Machine-learning estimates, not calculations

[estimated r2SCAN+rVV10] film of Ti₄O₅ (001) on MgSb₂O₆ (001) (remark: this method failed a lab check: work of separation): ideal work of separation (W_sep) = 4.6 J/m^2
[estimated r2SCAN+rVV10] film of In (001) on TiSi₂ (001) (Fddd): ideal work of separation (W_sep) = 1.6 J/m^2
[estimated r2SCAN+rVV10] Pt₃Sn (111)–ZrO2-terminated BaZrO₃ (001) interface (remark: this method failed a lab check: a work of adhesion's change between two substrates): separation work = 1.1 J/m^2
[estimated r2SCAN+rVV10] film of hexagonal CuAlO₂ (101̄0) on RbF (100): ideal work of separation (W_sep) = 0.3 J/m^2
[estimated r2SCAN+rVV10] film of KTaO₃ (110) on Ga₂Se₃ (010): ideal work of separation (W_sep) = 1 J/m^2
[estimated r2SCAN+rVV10] film of Au (111) on LaTe (100): ideal work of separation (W_sep) = 1.8 J/m^2
[estimated r2SCAN+rVV10] Pnma BeAl2O4(100) on P-3m1 SrMg2As2(10-11): ideal work of separation (W_sep) = 1.7 J/m^2
[estimated r2SCAN+rVV10] I4/m Ti4O5(100) on I4/mmm In(001): ideal work of separation (W_sep) = 1.5 J/m^2